{"compound": "Cs4KSnMoO3F9", "space_group": "Pm, #6", "method": "ML-HSE06", "predicted band gap [eV]": 4.84}
{"compound": "K2Rb3Co3BO11", "space_group": "P63/mmc, #194", "method": "ML-HSE06", "predicted band gap [eV]": 1.96}
{"compound": "Ni3PtCu", "space_group": "C2/m", "method": "ML-HSE06", "predicted band gap [eV]": 0.00}
{"compound": "Cs2NpI4Br2", "space_group": "C2/m", "method": "ML-HSE06", "predicted band gap [eV]": 2.31}